ML-r2SCAN+rVV10 gives amorphous Hf49La42Zr9 oxynitride with 36% N (remark: a learned potential made the glass) a Young's modulus of 109 GPa.
ML-r2SCAN gives amorphous Co0.69P0.27C0.04 (remark: a learned potential made the glass; the modulus is about 15% above a fully relaxed glass's) a Young's modulus of 174 GPa.